These calculated values have been blurred a little, so none is exact

The nearest-neighbour pair of a single Y atom replacing Ti and the Y_Ti substitutional defect in anatase TiO2 was studied in approximate HSE06 (remark: the host may rearrange around Y_Ti–Y_Ti(+2); the host may rearrange around Y_Ti–Y_Ti(+1)), where its location of ε(+2/+1) above the valence band edge equals 0.28 eV.
C on O's site next to interstitial H in Hf0.5Zr0.5O2 in hafnia's polar orthorhombic form, with Hf and Zr in alternate (001) planes was studied in approximate HSE06, where its ε(+5/+3) above the valence band maximum equals 2.51 eV.
The P_Si substitutional defect immediately neighbouring a single As atom replacing Si in 4H-SiC was studied in approximate HSE06, where its +2/0 level relative to the VBM equals 2.64 eV.
Nb occupying one Zr site paired with Si at a site normally held by Zr at nearest-neighbour distance in monoclinic ZrO2 was studied in approximate HSE06 (remark: some electrons of Nb_Zr–Si_Zr(-2) may be the host's own), where its thermodynamic charge transition level (-1/-2) from the valence band equals 4.19 eV.
Within approximate HSE06, the Ti_Hf-V_Hf pair in polar orthorhombic HfO2 [Pca21] (remark: the host may rearrange around Ti_Hf–v_Hf(-1); Ti_Hf–v_Hf can rearrange into a lower defect) is found to have a location of ε(-1/-2) above the valence band edge of 1.98 eV.
Oxygen on the nitrogen site in beta-Si3N4 was studied in approximate HSE06 (remark: the host may rearrange around O_N(-1)), where its position of the +1/-1 level above the VBM equals 3.71 eV.
Within approximate HSE06, the nearest-neighbour configuration of an empty Ga lattice site and the O vacancy in InGaZnO4 [P2/m] (an ordered alloy) (remark: the host may rearrange around v_Ga–v_O(+2); a lower state of v_Ga–v_O(+2) may be missing) is found to have a +2/0 thermodynamic level (from VBM) of 0.67 eV.
Substitutional La on the Al sublattice in sapphire (Al2O3) was studied in approximate HSE06, where its location of ε(+2/+1) above the valence band edge equals -0.37 eV.
A nearest-neighbor pair of a vacancy on the zinc site and chlorine in place of one sulfur atom in zinc-blende ZnS was studied in approximate HSE06 (remark: the host may rearrange around Cl_S–v_Zn(+1)), where its transition level above valence band (+1/-1) equals 0.87 eV.
Within approximate HSE06, substitutional Ga on the Ge sublattice in argutite (GeO2) is found to have a transition level for 0/-1 relative to the VBM of 0.68 eV.
One Sr atom in place of a host La atom adjacent to substitutional Mg on the Al site in rhombohedral LaAlO3 was studied in approximate HSE06, where its E(0/-2) − E_VBM equals 0.97 eV.
Magnesium at a silicon site next to a N_O substitution in alpha-quartz SiO2 was studied in approximate HSE06 (remark: Mg_Si–N_O(-3) may not be converged; Mg_Si–N_O can rearrange into a lower defect), where its -2/-3 charge-state transition energy above the VBM equals 5.51 eV.
Within approximate HSE06, the first-neighbour pair formed by a vacancy on the Ga sublattice and the P_N substitutional defect in wurtzite GaN (remark: P_N–v_Ga can rearrange into a lower defect) is found to have a transition level above valence band (-1/-2) of 2.2 eV.
Within approximate HSE06, a missing N atom in wurtzite AlN is found to have a position of the +3/+2 level above the VBM of 0.85 eV.
The nearest-neighbour configuration of a single H interstitial and a single C atom replacing N in cubic BN was studied in approximate HSE06, where its 0/-2 charge-state transition energy above the VBM equals 5.2 eV.
Within approximate HSE06, one C atom in an interstitial position directly beside substitutional As on the Si site in diamond cubic Si is found to have a (0/-1) level measured from the valence band maximum of 0.4 eV.
Within approximate HSE06, an extra, interstitial H atom in hafnon (HfSiO4) is found to have an energy of the +1/-1 transition above the valence band top of 4.69 eV.
Within approximate HSE06, the Al-on-C substitution next to the Be-on-C substitution in C [Fd-3m] is found to have a ε(0/-1) − E_V of 1.3 eV.
Germanium at a gallium site beside iron in place of one gallium atom in β-Ga2O3 was studied in approximate HSE06, where its ε(+2/+1) − E_V equals -0.23 eV.
A complex of a single Te vacancy and Ga on the Cd sublattice at nearest-neighbour separation in zinc-blende CdTe [F-43m] was studied in approximate HSE06, where its (+3/+1) level measured from the valence band maximum equals 0.86 eV.
The nearest-neighbour pair of N at a site normally held by O and one Ga atom in place of a host Sn atom in rutile SnO2 [P42/mnm] was studied in approximate HSE06 (remark: Ga_Sn–N_O(+3) has rearranged away from the named sites), where its energy of the +3/-1 transition above the valence band top equals 1.75 eV.
Within approximate HSE06, the Li-on-Be substitution with B at a site normally held by Be as its nearest neighbour in α-BeO (remark: some electrons of B_Be–Li_Be(-4) may be the host's own; B_Be–Li_Be(-4) may not be converged) is found to have a (-2/-4) level measured from the valence band maximum of 9.44 eV.
Within approximate HSE06, a complex of a Sr_La substitution and an O vacancy in A-La2O3 is found to have a -1/-3 level, VBM-referenced of 5.03 eV.
Within approximate HSE06, N at an O site in cubic In2O3 is found to have a thermodynamic +3/+2 level above the valence band of 1.3 eV.
Within approximate HSE06, the Ge-on-Y substitution adjacent to Ca on the Y sublattice in bixbyite Y2O3 is found to have a transition level for +2/+1 relative to the VBM of 0.84 eV.